Estimates, from a fitted model

Table. ML-estimated bulk modulus B [GPa].
V0.51Mo0.49Si2 | 190
SrNi(MoO4)2 | 66
Pb2Rh2O7 | 200
Nb2Ga2C | 170
Dy3Sb5O12 | 64
CeSe4S12 | 13
H9Fe5.95Mn0.05S2N | 59
NaAlBi4O8 | 60
Ta3Si0.6Ge0.4C2 | 260
Ni2Mo3W0.73N0.27 | 300
Sr4NbGaO8 | 120
Te2Pd0.46Au0.54 | 50
cubic Ga2Fe3Si3O12 (Ia-3d, cubic) | 170
Ir0.8Rh0.2 | 330
Te5Ru2 | 100
TiSn | 100
hexagonal MoScCoFe (P63/mmc, hexagonal) | 160
NiSbO | 130
SnOs2S5 | 90
NaGe2SbO6 | 54
CdSbF7 | 26
Co2Te3S8 | 28
Na2TiO3 | 65
Cl0.536Pd0.134S2 | 10